Machine-learning estimates, not calculations

We ran ML-estimated r2SCAN+rVV10 on Fm-3m HoS(100) on C2/m TaAs2(20-1) and found that its work of interfacial separation is 1.46 J m-2. When hexagonal BN (0001) with an orthorhombic Pd3Te2 (010) overlayer is calculated with ML-estimated r2SCAN+rVV10 (remark: this method failed a lab check: work of separation), the work of interfacial separation is 0.43 J m-2. We ran ML-estimated r2SCAN+rVV10 on cubic Fe (100) with a tetragonal TaAs (103) overlayer and found that its work of interfacial separation is 3.24 J m-2. When rhombohedral CaCN2 (01-12) with a tetragonal TiAl (110) overlayer is calculated with ML-estimated r2SCAN+rVV10 (remark: this method failed a lab check: work of separation), the work of interfacial separation is 0.76 J m-2.